Machine-learning estimates, not calculations

Q: What does surrogate r²SCAN+rVV10 give for the Nb2AlC(0001) [P63/mmc]/Ta(110) [Im-3m] interface?
A: The work of separation (WoS) is 5.4 J/m2.